Estimates for ideal, clean interfaces

tetragonal Pd4Se(001)/hexagonal Dy(10-10) interface by ML-predicted r2SCAN+rVV10 -> W_sep 4.11 J/m^2
cubic GeTe(110)/cubic RbI(110) interface by ML-predicted r2SCAN+rVV10 -> W_sep 0.25 J/m^2
cubic YIr2(111)/cubic CdTe(100) interface by ML-predicted r2SCAN+rVV10 (remark: this method failed a lab check: work of separation) -> W_sep 2.12 J/m^2
Im-3m Fe(110) on P63/mmc Nb2AlC(0001) by ML-predicted r2SCAN+rVV10 -> W_sep 5.18 J/m^2
tetragonal Mn2Au(103)/trigonal Mg3Sb2(10-11) interface by ML-predicted r2SCAN+rVV10 (remark: this method failed a lab check: work of separation) -> W_sep 1.37 J/m^2
P-6m2 WN(10-10) on P42/mnm SnO2(101) by ML-predicted r2SCAN+rVV10 (remark: this method failed a lab check: work of separation) -> W_sep 1.69 J/m^2
tetragonal PdHg(101)/P-Ti3AlC(110) interface by ML-predicted r2SCAN+rVV10 -> W_sep 3.41 J/m^2
Fm-3m Cu(111) on R-3m RbLaSe2(0001) by ML-predicted r2SCAN+rVV10 (remark: this method failed a lab check: work of separation) -> W_sep 0.35 J/m^2
hexagonal MoN(11-20)/orthorhombic CdP2(110) interface by ML-predicted r2SCAN+rVV10 (remark: this method failed a lab check: work of separation) -> W_sep 1.96 J/m^2
tetragonal ZrSiSe(001)/orthorhombic AgCuS(110) interface by ML-predicted r2SCAN+rVV10 (remark: this method failed a lab check: work of separation) -> W_sep 0.53 J/m^2
cubic RuAl(110)/trigonal Sc2C(0001) interface by ML-predicted r2SCAN+rVV10 -> W_sep 3.77 J/m^2
Os(0001) on a WSi2(101) substrate by ML-predicted r2SCAN+rVV10 (remark: this method has passed no lab check, and failed one on pairs that react) -> W_sep 4.71 J/m^2
P4mm PbTiO3(210) on R-3m KSmS2(10-14) by ML-predicted r2SCAN+rVV10 -> W_sep 1.26 J/m^2
orthorhombic Ir2Si(001)/inverse perovskite Ti3InN(111) interface by ML-predicted r2SCAN+rVV10 -> W_sep 4.59 J/m^2
tetragonal Pt3Ge(112)/orthorhombic CsPbBr3(010) interface by ML-predicted r2SCAN+rVV10 (remark: this method failed a lab check: work of separation) -> W_sep 0.78 J/m^2
cubic LaSe(100)/orthorhombic YF3(010) interface by ML-predicted r2SCAN+rVV10 (remark: this method failed a lab check: work of separation) -> W_sep 0.67 J/m^2
hexagonal YSi2(10-11)/β-Ta2N(10-10) interface by ML-predicted r2SCAN+rVV10 -> W_sep 3.12 J/m^2
tetragonal Ba2HfS4(001)/sillenite-type Bi12SiO20(100) interface by ML-predicted r2SCAN+rVV10 -> W_sep 0.7 J/m^2
monoclinic CaTiSiO5(100)/hexagonal CdSe(10-10) interface by ML-predicted r2SCAN+rVV10 -> W_sep 0.54 J/m^2
Sr(001) on TaN(001) (rock salt structure) by ML-predicted r2SCAN+rVV10 (remark: this method has passed no lab check, and failed one on pairs that react) -> W_sep 1.27 J/m^2
hexagonal Sc5Ge3(10-10)/rhombohedral Ni3C(10-14) interface by ML-predicted r2SCAN+rVV10 -> W_sep 4.16 J/m^2
MgCu2-type HfMo2(110)/HfO2(010) (Pbca) interface by ML-predicted r2SCAN+rVV10 (remark: this method failed a lab check: work of separation) -> W_sep 2.67 J/m^2
hexagonal Ru2B3(10-10)/tetragonal Hf2Si(101) interface by ML-predicted r2SCAN+rVV10 -> W_sep 4.66 J/m^2
Cmce Ga(100) on P63/mmc Hf3Al3C5(0001) by ML-predicted r2SCAN+rVV10 -> W_sep 2.24 J/m^2